ML estimates for materials that may not exist (not simulated directly):

1. Cu2Mg2PdSr5 (#194): ML-r2SCAN absorptive part of the interband relative permittivity at 1 eV 30.2
2. Co8Zn (#139): ML-r2SCAN absorptive part of the interband relative permittivity at 1 eV 39.5
3. Ge9La6Pd3Rh4W2 (#69): ML-r2SCAN absorptive part of the interband relative permittivity at 1 eV 28.2
4. Cd4In2Mg5Y4 (#139): ML-r2SCAN absorptive part of the interband relative permittivity at 1 eV 34.3
5. Ge21Mg3MnSn (#136): ML-r2SCAN absorptive part of the interband relative permittivity at 1 eV 25.5
6. HfNiZr2 (#63): ML-r2SCAN absorptive part of the interband relative permittivity at 1 eV 44.6
7. Ca8Cu5Si11Pt12 (Pm): ML-r2SCAN absorptive part of the interband relative permittivity at 1 eV 33.2
8. HfP2Sb2W3 (#156): ML-r2SCAN absorptive part of the interband relative permittivity at 1 eV 31.8
9. Al4PtRu (#123): ML-r2SCAN absorptive part of the interband relative permittivity at 1 eV 11.5
10. Ca3CdZn (#63): ML-r2SCAN absorptive part of the interband relative permittivity at 1 eV 18.5
11. AlFe3Rh2 (#164): ML-r2SCAN absorptive part of the interband relative permittivity at 1 eV 30.3
12. Bi4La2Ni6Pt (#156): ML-r2SCAN absorptive part of the interband relative permittivity at 1 eV 32.2
13. Ti5ZnGa2 (I4/mmm): ML-r2SCAN absorptive part of the interband relative permittivity at 1 eV 37.6
14. Au3Mo2PPr3Sb6 (#12): ML-r2SCAN absorptive part of the interband relative permittivity at 1 eV 24.6
15. Ca4Fe8P7 (#11): ML-r2SCAN absorptive part of the interband relative permittivity at 1 eV 23.6
16. VRh5Ge4 (P4/mmm): ML-r2SCAN absorptive part of the interband relative permittivity at 1 eV 36.6
17. Al3MgSn4 (#47): ML-r2SCAN absorptive part of the interband relative permittivity at 1 eV 49.0
18. NPb2Te3Y6 (#107): ML-r²SCAN+rVV10 absorptive part of the interband relative permittivity at 1 eV 10.0
19. Au2BaP (#119): ML-r²SCAN+rVV10 absorptive part of the interband relative permittivity at 1 eV 4.13
20. BaBi3Mg3 (#148): ML-r²SCAN+rVV10 absorptive part of the interband relative permittivity at 1 eV 7.5
21. LiNb2Ni4Pt (#187): ML-r2SCAN absorptive part of the interband relative permittivity at 1 eV 38.8
22. Ag3Au3Cu4Pt3Sn3 (#67): ML-r2SCAN absorptive part of the interband relative permittivity at 1 eV 46.1
23. Mg2PtO6 (Amm2): ML-r2SCAN absorptive part of the interband relative permittivity at 1 eV 6.1
24. CaScIn6 (P4/mmm): ML-r2SCAN absorptive part of the interband relative permittivity at 1 eV 47.2